Values estimated by a neural network (not first-principles results)

Calculations on GaSiBAs₂O₉ (No. 36) with ML-DFT (r2SCAN) yield an electronic permittivity by r2SCAN of 2.93.